Surrogate-model predictions

surrogate r2SCAN+rVV10 gives cubic lead sulfide (111) on top of rhombohedral thallium bismuth sulfide (101̄1) a work of separation W_sep of 0.46 J/m².

surrogate r2SCAN+rVV10 gives tetragonal Nb₄N₅ (001) on top of tetragonal tantalum phosphide (001) a work of separation W_sep of 3.48 J/m².

surrogate r2SCAN+rVV10 gives I4/mcm W2B(101) on Pnnm PtGe2(101) a work of separation W_sep of 3.45 J/m².

surrogate r2SCAN+rVV10 predicts that hexagonal tantalum disilicide (101̄1) on top of cubic MgAu (110) has a work of separation W_sep of 2.1 J/m².

surrogate r2SCAN+rVV10 predicts that AlB2-type yttrium disilicide (101̄0) on top of orthorhombic AgCu₂PS₄ (010) (remark: this method failed a lab check: work of separation) has a work of separation W_sep of 0.69 J/m².

surrogate r2SCAN+rVV10 predicts that Pm-3m NdZn(100) on I4/mmm NbPd3(001) has a work of separation W_sep of 3.56 J/m².

surrogate r2SCAN+rVV10 gives cubic SiGe (110) on top of cubic lanthanum nitride (100) a work of separation W_sep of 1.33 J/m².

surrogate r2SCAN+rVV10 predicts that hexagonal niobium disilicide (0001) on top of cubic gallium arsenide (100) (remark: this method failed a lab check: work of separation) has a work of separation W_sep of 1.78 J/m².

surrogate r2SCAN+rVV10 gives Pm-3m SrMg(100) on P63/mmc Tb(10-10) a work of separation W_sep of 1.83 J/m².

surrogate r2SCAN+rVV10 predicts that hexagonal Ti₃Se₄ (101̄0) on top of orthorhombic silicon disulfide (100) (remark: this method failed a lab check: work of separation) has a work of separation W_sep of 0.57 J/m².

surrogate r2SCAN+rVV10 gives fcc silver (111) on top of α-Mg₃Sb₂ (0001) (remark: this method failed a lab check: work of separation) a work of separation W_sep of 1.23 J/m².

surrogate r2SCAN+rVV10 gives L12 trinickel silicide (110) on top of CsCl-type NdHg (111) a work of separation W_sep of 3.34 J/m².

surrogate r2SCAN+rVV10 predicts that orthorhombic nickel germanide (001) on top of cubic LaRh₂ (100) has a work of separation W_sep of 3.5 J/m².

surrogate r2SCAN+rVV10 gives Pm-3m KMgH3(110) on I4/mmm BaO2(001) a work of separation W_sep of 0.47 J/m².

surrogate r2SCAN+rVV10 gives CsCl-type LiTl (110) on top of cubic scandium fluoride (110) (remark: this method failed a lab check: work of separation) a work of separation W_sep of 0.79 J/m².

surrogate r2SCAN+rVV10 gives Cmcm Pd3Te2(021) on P42/nmc HfO2(001) (remark: this method failed a lab check: work of separation) a work of separation W_sep of 0.38 J/m².